Properties predicted by machine learning for known or invented materials:

an ML model of a learned potential predicts that amorphous La-doped SiO2 (4 cation % La) has a ρ_mass of 2.33 g/cm3.
ML-RPBE gives Ti10CrB12Os2W (110) [C2/m] a RPBE adsorption energy of C of 0.83 eV.